Wherever a method is named below, the value is a machine-learned estimate of what it would give, not a calculation or measurement. Some random noise has been added.

The value we adopt for the ML-HSE06 interstitial-to-cluster binding energy of one vanadium atom in an interstitial position attached to a vacant site bordered by one Zn in substitutional positions in Si (remark: all defects neutral) is 2.9 eV.
As for Be occupying one Si site at the Mo$_3$P/Si(111) interface (remark: an idealized interface), the interface segregation energy (referenced to the dopant inside the semiconductor, negative if the best interface site attracts it) with ML-r2SCAN comes out at -1.7 eV.
Here the interface segregation energy (lowest-energy interface site minus semiconductor bulk site) for the a-TaYO$_4$/Si(100) heterointerface hosting the B interstitial (remark: an idealized interface; a learned potential made the glass) is given by ML-r2SCAN as -2.69 eV.
Q: What is the ML-HSE06 association energy (isolated defects minus complex) for neutral defects for a Zn vacancy defect paired with Ag in an interstitial position in ZnO? A: 4.69 eV.
We consider an overlayer of Cr(110) on LaOBr(001) with O impurities at 1.1e15 cm⁻² at the buried interface (remark: not checked against measurements), for which the ML-r2SCAN relaxed separation work is about 0.04 J m⁻².
Applied to a vacancy of Sb next to Si on Ga's site in zinc-blende GaSb (F-43m), ML-HSE06 gives the complex binding energy (neutral defects, positive = bound) as about 1.1 eV.
Checked the ML-r2SCAN separation energy per unit area (after relaxation, impurity kept on the side that minimizes the energy) for baddeleyite-structured ZrO$_2$(111) covered first with C at an areal density of 6.1 nm^-2 and then with Ag(111) (remark: not checked against measurements) and got 0.01 J m⁻².
The ML-r2SCAN result for the segregation energy of the Na interstitial at the interface of Ge(100) with an overlayer of a-Lu$_2$O$_3$ (remark: an idealized interface; a learned potential made the glass) is -1.84 eV.
We report the ML-r2SCAN relaxed work of adhesion for Nb(110) on HfSi(210) with 5.7e14 atoms/cm² of N trapped beneath the film (remark: not checked against measurements) as 3.0 J m⁻².
Next is the Zn_Si substitutional defect sitting between the Ni$_3$Ge film and the SiGe(100) surface (remark: an idealized interface), where ML-r2SCAN puts the energy of segregation (dopant at the optimal interface site minus dopant in the semiconductor) at about -0.9 eV.
Turning to a zinc–vacancy defect pair (Zn_i–V_Ge) in diamond-cubic germanium (Fd-3m, No. 227), the ML-HSE06 binding energy (positive if they attract) (between neutral defects) amounts to 3.8 eV.
The ML-HSE06 functional places the neutral-pair binding energy (positive when the pair is more stable than its separate neutral parts) for a pair of adjacent defects in 1L MoTe$_2$ comprising an extra B atom on the monolayer and F at a site normally held by Mo at about 1.9 eV.
